Machine-learning estimates, not calculations

Formula  Theory  Remark  Ideal work of separation [J/m2]
P-6m2 MoP(0001) on Fd-3m Mg2GeO4(111)  estimated r²SCAN+rVV10  this method failed a lab check: work of separation  3.27
film of V3B4 (112) on Ru (10-11)  estimated r²SCAN+rVV10  -  5.42
C2/m Nb2Se(100) on Fm-3m CeO2(110)  estimated r²SCAN+rVV10  this method failed a lab check: work of separation  1.96
film of GaP (111)B on SrAgP (0001)  estimated r²SCAN+rVV10  -  1.52